Sr<sub>8</sub>AsH<sub>2</sub>N<sub>3</sub>Cl<sub>2</sub> in R-3m (at T = 300 K) was studied in ML-r²SCAN, where its percentage of κ<sub>lat</sub> carried by phonon coherences equals 11.7.
Within ML-r2SCAN+rVV10, Li<sub>2</sub>Cd<sub>2</sub>Si<sub>3</sub>Ag<sub>4</sub>Te<sub>11</sub> in Pca2<sub>1</sub> (at T = 300 K) is found to have a percentage of κ<sub>lat</sub> carried by phonon coherences of 24.3.